Within ML-r2SCAN with HSE06 band edges, a missing chlorine atom in cubic perovskite KMgCl<sub>3</sub> (remark: further charges may be stable) is found to have a (0/−) CTL above the VBM of 5.4 eV.